# Neural-network predictions

Within ML-DFT-r2SCAN, amorphous 71.6SiO2-23.5La2O3-4.9TiO2 (mol%) (remark: a learned potential made the glass) is found to have a formation energy per atom of -3.3 eV per atom.